a-S49Te33Cr13Si5
functional: ML-r2SCAN+D3
remark: a learned potential made the glass
estimated gap without tail states: 1.21 eV

a-Si0.62Ta0.31Y0.07O1.34N0.52
functional: ML-r2SCAN meta-GGA
remark: a learned potential made the glass
estimated gap with tail states: 2.63 eV

a-Si0.48Al0.43Sc0.09O1.02N0.48
functional: ML-r2SCAN meta-GGA
remark: a learned potential made the glass
estimated gap with tail states: 3.16 eV

a-MgO-Al2O3-TiO2 (molar ratio 63.9:20.5:15.7)
functional: ML-r2SCAN meta-GGA
remark: a learned potential made the glass
estimated gap with tail states: 3.44 eV

amorphous Ga13Sb18Se69
functional: ML-r2SCAN+D3
remark: a learned potential made the glass
estimated gap without tail states: 1.19 eV

a-Al2O3-SiO2-MgO-TiO2 (molar ratio 35.1:48.6:9.5:6.8)
functional: ML-HSE06 hybrid DFT
remark: a learned potential made the glass
estimated gap with tail states: 4.67 eV

a-Te77Se10Sn7Sb6
functional: ML-r2SCAN+D3
remark: a learned potential made the glass
estimated gap without tail states: 0.87 eV

amorphous Y44Sr36Si20 oxide
functional: ML-r2SCAN meta-GGA
remark: a learned potential made the glass
estimated gap with tail states: 3.92 eV